# Output of a DFT surrogate (not first-principles results)

Calculations on RhSi on InP(110) with ML-r2SCAN yield an interface energy of 1.16 J/m².
With ML-r2SCAN, we obtain for Zr2Ni on diamond(001) an interface energy of 2.74 J/m².
With ML-r2SCAN, we obtain for IrSi on β-Ga2O3(-201) an interface energy of 0.62 J/m².
Calculations on 6H-SiC (0001) with a Hf<sub>2</sub>Au overlayer with ML-r2SCAN yield an interface energy of 1.42 J/m².
Calculations on GaAs (001) with a CoGa<sub>3</sub> overlayer with ML-r2SCAN yield an interface energy of 0.89 J/m².
Calculations on Lu5Si3 on GaAs(001) with ML-r2SCAN yield an interface energy of -0.59 J/m².
With ML-r2SCAN, we obtain for N-terminated diamond (001) with a WSi<sub>2</sub> overlayer an interface energy of 3.87 J/m².
Calculations on InAlAs<sub>2</sub> (110) with an YIr overlayer with ML-r2SCAN yield an interface energy of -0.21 J/m².